# Surrogate-model predictions for known or invented materials (not simulated directly)

compound, space group, theory, remark, result
ordered Sr2GaCo2Sn0.5Ge0.5, C222, ML-r²SCAN, -, formation energy -0.26 eV atom⁻¹
InGaAs (In fraction 0.375)/Zn0.75Mg0.25S0.3125Te0.6875 (substrate: InP(001)), -, ML-HSE06+SOC, this method failed a lab check, VBO (In0.375Ga0.625As − Zn0.75Mg0.25S0.3125Te0.6875) 0.38 eV